Machine-learning estimates, not calculations

When tetragonal BaNb₄O₆(100) on a cubic PbS(100) substrate is calculated with estimated r2SCAN+rVV10 (remark: this method failed a lab check: work of separation), the work of separation (WoS) is 1.7 J/m2. We ran estimated r2SCAN+rVV10 on cubic Tl₂PtCl₆(100) on a tetragonal HgI₂(001) substrate and found that its work of separation (WoS) is 0.1 J/m2. When Pnma GeSe(100) on P42/mnm MgSb2O6(100) is calculated with estimated r2SCAN+rVV10, the work of separation (WoS) is 0.4 J/m2. When B3 BeTe(111)B on a trigonal CaMg₂Sb₂(0001) substrate is calculated with estimated r2SCAN+rVV10, the work of separation (WoS) is 0.9 J/m2.